Task: estimate the ML-r2SCAN+rVV10 result for a neutral missing As atom (v$_\text{As}$) in Cs$_{3}$RbNa$_{2}$As$_{2}$ in No. 156 (As-rich).
Answer: net magnetic moment change Δμ 0.26 μB

Q: What does ML-r2SCAN give for BaPt7In5 in Imm2?
A: The Fermi-level density of states is 0.391 per eV per atom.

Q: What does ML-r2SCAN+rVV10 give for GeAsS$_{3}$ in No. 20?
A: The estimated derivative of the band gap with respect to ln V is 2.16 eV.

Q: What does ML-r2SCAN give for Sr$_{6}$Ca$_{2}$SiGe$_{3}$ in No. 15 (at 300 K)?
A: The 4ph percentage of the scattering rate of heat-carrying modes is 10.1.